Estimates, from a fitted model

# ML-estimated melting point [kelvins]; ML-estimated volume per atom [Å³]
CsBaH3 921, 25.0
KSeCAs (P21/c, monoclinic) 623, 26.9
LaCrI6 832, 38.3
Sb2Se6SiTl2 754, 28.4
CsAsCSe 646, 31.9
Na9SbTe6 (I4/mcm) 946, 30.8
ScGaO3 2205, 10.99
Rb3LaF6 1217, 21.9